Learned estimates of DFT results for possibly hypothetical materials (not simulated directly):

K2O(111)/AlGa3N4(010) [wurtzite (11-20)] stack
functional: ML-r2SCAN+rVV10
interfacial dipole: -2.05 eV